Estimates from a network trained on simulations for real and hypothetical materials (not calculations).

crystal  symmetry  theory  mh [m_0]
FrPt2Te3  R-3m  ML-r²SCAN+rVV10  0.87